Properties predicted by machine learning for known or invented materials (not calculations)

Q: What does ML-r²SCAN+rVV10 give for Mo-terminated MoB2(0001) covered by Pt(111)?
A: The interfacial separation is 2.2 Å.

Q: What does ML-r²SCAN+rVV10 give for ZnO(11−20) covered by Cd(0001)?
A: The interfacial separation is 2.4 Å.

Q: What does ML-r²SCAN+rVV10 give for TaB(101) covered by Pt(111)?
A: The interfacial separation is 1.7 Å.

Q: What does ML-r²SCAN+rVV10 give for Ag(111) on W2C(101) (ζ-Fe2N structure)?
A: The interfacial separation is 2.1 Å.

Q: What does ML-r²SCAN+rVV10 give for CaO(110) covered by Ca(001)?
A: The interfacial separation is 2.2 Å.

Task: estimate the ML-r²SCAN+rVV10 result for W2C(111) covered by Pb(001).
Answer: interfacial separation 1.6 Å

Task: estimate the ML-r²SCAN+rVV10 result for Ba(110) on YAlO3(100) (orthorhombic perovskite structure).
Answer: interfacial separation 2.1 Å

Q: What does ML-r²SCAN+rVV10 give for Ta2O5(110) covered by V(110)?
A: The interfacial separation is 1.1 Å.

Q: What does ML-r²SCAN+rVV10 give for La-terminated La2SiO5(010) covered by CuAu(101)?
A: The interfacial separation is 2.2 Å.

Task: estimate the ML-r²SCAN+rVV10 result for CuPd(110) on Sc-ended ScB2(11−21) (aluminium diboride structure).
Answer: interfacial separation 1.6 Å

Task: estimate the ML-r²SCAN+rVV10 result for Ru(0001) on KBr(110) (rock salt structure).
Answer: interfacial separation 2.7 Å

Q: What does ML-r²SCAN+rVV10 give for LiNbO3(11−20) covered by Cu(111)?
A: The interfacial separation is 1.8 Å.